Approximate values: calculated results with some random noise added.

The value we adopt for the approximate HSE06 hybrid DFT segregation energy (from the interior of Ge) of O in an interfacial interstitial site of the Ge-on-Si(110) heterostructure (1.59 × 10¹⁴ atoms per square centimeter) is about -1.6 eV.
The segregation energy (from the interior of Si0.5Ge0.5) for S in place of Ge or Si at the interface of Si0.5Ge0.5 on Si(001) (1.69×10¹⁴ per cm²) (remark: the alloy is an ordered stand-in), according to approximate r2SCAN meta-GGA, is 0.01 eV.
Here the segregation energy (from the interior of In0.5Al0.5As) for interstitial Cl at the In0.5Al0.5As/InP(001) interface (1.43 × 10¹⁴ atoms per square centimeter) (remark: a nearly equal site gives another shift) is given by approximate r2SCAN meta-GGA as 0.10 eV.
For the segregation energy (from the interior of Al0.25Ga0.75As) for Te in place of As at the interface of Al0.25Ga0.75As on GaAs(001) (0.78×10¹⁴ per cm²), the approximate r2SCAN meta-GGA value is 0.0 eV.
The approximate r2SCAN meta-GGA number for the segregation energy (from the interior of In0.5Ga0.5P) of a substitutional Se impurity (As or P site) at the In0.5Ga0.5P/GaAs(001) interface (0.78 × 10¹⁴ atoms per square centimeter) is about 0.1 eV.
[approximate r2SCAN meta-GGA] The segregation energy (from the interior of Si) for substitutional Se on Ge or Si sites at the Ge/Si(111) interface (1.95 × 10¹⁴ atoms per square centimeter) is about 0.0 eV.
For reference, the approximate r2SCAN meta-GGA segregation energy (from the interior of Si) for a substitutional S impurity (Ge or Si site) at the Si0.5Ge0.5-on-Si(111) interface (1.95 × 10¹⁴ atoms per square centimeter) (remark: the alloy is an ordered stand-in) is about -0.1 eV.
Here the segregation energy (from the interior of GaN) for Zn in place of Al or Ga at the interface of AlN on GaN(0001) (2.85×10¹⁴ per cm²) is given by approximate HSE06 hybrid DFT as about -0.01 eV.
Approximate r2SCAN meta-GGA puts the segregation energy (from the interior of Si) for interstitial H at the Si0.75Ge0.25/Si(110) interface (0.6 × 10¹⁴ atoms per square centimeter) (remark: the alloy is an ordered stand-in) at about 0.0 eV.
Here the segregation energy (from the interior of In0.5Ga0.5P) for a substitutional O impurity (As or P site) at the In0.5Ga0.5P/GaAs(001) interface (0.78 × 10¹⁴ atoms per square centimeter) is given by approximate r2SCAN meta-GGA as about -0.07 eV.
Our approximate HSE06 hybrid DFT estimate of the segregation energy (from the interior of Si) for Sn in place of Ge or Si at the interface of Si0.75Ge0.25 on Si(001) (1.69×10¹⁴ per cm²) (remark: the alloy is an ordered stand-in) is 0.03 eV.
For the segregation energy (from the interior of GaAs) for bismuth occupying the arsenic site at the boundary between the AlAs layer and the underlying GaAs(001) (1.56 × 10¹⁴ atoms per square centimeter), the approximate r2SCAN meta-GGA value is 0.06 eV.
